Formula & Symmetry & Theory & Result \\
\hline
Cd$_{3}$ZrHf$_{2}$B$_{3}$ & P$\bar{3}$m1 & ML-r2SCAN & intrinsic resistivity at 300 K 16.8 uOhm cm \\
Ga$_{2}$VO$_{8}$P & C2 & ML-GW (G₀W₀@r2SCAN) & predicted bandgap energy 6.92 eV \\